Estimated by a model fitted to DFT

- zinc-blende SiGe (F-43m), fluorine at a germanium site next to sulfur on the germanium site, an ordered alloy: ML-HSE06 (remark: shallow levels aren't counted) +2/+1 thermodynamic level below the CBM 0.8 eV
- β-Ga2O3, Cl_O substitution paired with interstitial Cr: ML-HSE06 binding energy with the Fermi level at the conduction band's bottom 0.03 eV
- bulk 2H-MoS2, substitutional Si on the S sublattice paired with Ta on the Mo site: ML-HSE06 energy gain upon Si_S(0) + Ta_Mo(-1) + 2 h⁺ → Si_S–Ta_Mo(+1) 0.36 eV
- sapphire (Al2O3), substitutional Ca on the Al site immediately neighbouring a single Te atom replacing O: ML-estimated HSE06 charge-conserving binding energy for Ca_Al(+1) + Te_O(+4) → Ca_Al–Te_O(+5) 2.89 eV
- zinc-blende ZnSe, substitutional C on the Se site paired with O at a site normally held by Se at nearest-neighbour distance: ML-estimated HSE06 (remark: shallow levels aren't counted) +2/0 ionization level above the VBM 0.17 eV
- 4H-SiC, F on C's site next to F on C's site: ML-HSE06 binding energy (positive if they attract) (F_C(-1) + F_C(0) → F_C–F_C(-1)) 2.27 eV
- tetragonal SrTiO3 (I4/mcm), substitutional indium on the titanium sublattice paired with a Nb_Sr substitution: surrogate HSE06 (remark: shallow levels aren't counted) transition level above valence band (+2/+1) 2.35 eV
- zircon, ZrSiO4, complex of hafnium at a zirconium site and yttrium substituting for zirconium: surrogate HSE06 (remark: shallow levels aren't counted) (-1/-2) level measured from the valence band maximum 6.39 eV
- 2H-WS2 (P63/mmc), Zr-on-W substitution paired with an interstitial S atom at nearest-neighbour distance: estimated HSE06 defect-pair binding energy for Zr_W(0) + S_i(0) → Zr_W–S_i(0) 0.75 eV
- wurtzite GaN (P63mc), F on N's site next to interstitial Li: estimated HSE06 stabilization energy of the pair in F_N(+2) + Li_i(+1) → F_N–Li_i(+3) -1.01 eV
- β-Si3N4 (P63/m), Al on Si's site next to Li on Si's site: ML-predicted HSE06 (remark: shallow levels aren't counted) E_C − ε(-2/-3) 3.33 eV
- monoclinic HfO2 (P21/c), Na on Hf's site next to Zr on Hf's site: ML-HSE06 binding energy (positive if they attract) (Na_Hf(+1) + Zr_Hf(0) → Na_Hf–Zr_Hf(+1)) -0.1 eV
- ceria (CeO2), nearest-neighbour configuration of Nb on the Ce sublattice and substitutional Li on the Ce site: surrogate HSE06 pair binding energy (Li_Ce(-3) + Nb_Ce(+1) → Li_Ce–Nb_Ce(-2)) 0.85 eV
- TiO2 (I41/amd), Ta_int in charge state +3, anatase: ML-estimated r2SCAN migration barrier 1.7 eV
- argutite (GeO2), single Ni interstitial as a nearest neighbour of interstitial N: estimated HSE06 binding energy (attraction positive) for N_i(-1) + Ni_i(0) → N_i–Ni_i(-1) 1.04 eV
- monoclinic ZrO2, Be_Zr-V_O pair: surrogate HSE06 binding energy (positive if they attract) (Fermi level at the conduction band's bottom) 0.01 eV
- hexagonal La2O3 (P-3m1), complex of aluminum replacing a lanthanum atom and a La_O substitution: ML-estimated HSE06 binding energy (positive if they attract) (between neutral defects) 1.69 eV
- zinc-blende AlAs, substitutional S on the As site as a nearest neighbour of a vacancy left by a missing Al atom: surrogate HSE06 binding energy (positive if they attract) (Fermi level at the valence band's top) 0.46 eV
- BeO, interstitial Au in charge state 0, wurtzite: ML-predicted HSE06 hopping barrier for long-range diffusion 0.91 eV
- diamond cubic Si (Fd-3m), nearest-neighbour pair of the Si_i defect and one Pt atom in place of a host Si atom: ML-HSE06 binding energy (positive if they attract) (Fermi level at mid-gap) 2.34 eV
- bixbyite Sc2O3, vacant Sc site adjacent to substitutional I on the O site: surrogate HSE06 binding energy (positive if they attract) (Fermi level at the conduction band's bottom) 1.61 eV
- low quartz (SiO2), I substituting for O next to a K interstitial: ML-predicted HSE06 complex binding energy for total charge +3 -1.12 eV
- bulk hexagonal BN, nitrogen on the boron site paired with interstitial fluorine: ML-predicted HSE06 complex binding energy for total charge +1 4.09 eV
- wurtzite ZnO, Sr_Zn substitution paired with a V_O vacancy: ML-estimated HSE06 binding energy of the +2 complex 0.48 eV